# Learned estimates of DFT results for materials that may not exist

Calculations on crystalline Zr3HfN4 on amorphous ZrO2 with 2 O/nm² between them with ML-r²SCAN (remark: a learned potential made the glass) yield an unrelaxed work of adhesion of 4.36 J/m^2.

Calculations on HfO₂ with a Sb₃Ir overlayer with ML-r²SCAN (remark: a learned potential made the glass) yield an unrelaxed work of adhesion of 0.29 J/m^2.

Calculations on SiO₂ with a Ni₃Be overlayer with ML-r²SCAN (remark: a learned potential made the glass) yield an unrelaxed work of adhesion of 1.03 J/m^2.

With ML-r²SCAN, we obtain for Al₂O₃ with a Ti₃Au overlayer (remark: a learned potential made the glass) an unrelaxed work of adhesion of 2.87 J/m^2.

With ML-r²SCAN, we obtain for HfO₂ with a crystalline Mo₃Pd overlayer (remark: a learned potential made the glass) an unrelaxed work of adhesion of 2.48 J/m^2.

Calculations on Al₂O₃ with a FeRu overlayer, with 7 interfacial O atoms per nm² with ML-r²SCAN (remark: a learned potential made the glass) yield an unrelaxed work of adhesion of 1.63 J/m^2.

Calculations on HfSiO₄ with an Au₃Pt overlayer with ML-r²SCAN (remark: a learned potential made the glass) yield an unrelaxed work of adhesion of 0.35 J/m^2.

Calculations on largely disordered MoAl on amorphous ZrO2 with 7 O/nm² between them with ML-r²SCAN (remark: a learned potential made the glass) yield an unrelaxed work of adhesion of 3.15 J/m^2.

Calculations on SiO₂ with a crystalline TiWC₂ overlayer with ML-r²SCAN (remark: a learned potential made the glass) yield an unrelaxed work of adhesion of 0.66 J/m^2.

With ML-r²SCAN, we obtain for ZrO₂ with a crystalline Nb₃Au overlayer, with 4.5 interfacial O atoms per nm² (remark: a learned potential made the glass) an unrelaxed work of adhesion of 3.30 J/m^2.

With ML-r²SCAN, we obtain for ZrO₂ with a crystalline Pt₃Rh overlayer (remark: a learned potential made the glass) an unrelaxed work of adhesion of 1.38 J/m^2.

Calculations on ZrO₂ with a crystalline RuV overlayer, with 7 interfacial O atoms per nm² with ML-r²SCAN (remark: a learned potential made the glass) yield an unrelaxed work of adhesion of 3.04 J/m^2.

Calculations on NiIr on amorphous HfO2 with ML-r²SCAN (remark: a learned potential made the glass) yield an unrelaxed work of adhesion of 2.09 J/m^2.

With ML-r²SCAN, we obtain for SiO₂ with a Tl₃Co overlayer (remark: a learned potential made the glass) an unrelaxed work of adhesion of 0.10 J/m^2.

Calculations on Al₂O₃ with a crystalline PtW overlayer with ML-r²SCAN (remark: a learned potential made the glass) yield an unrelaxed work of adhesion of 2.37 J/m^2.

With ML-r²SCAN, we obtain for HfO₂ with a crystalline Pb₃Pt overlayer, with 7 interfacial O atoms per nm² (remark: a learned potential made the glass) an unrelaxed work of adhesion of 2.42 J/m^2.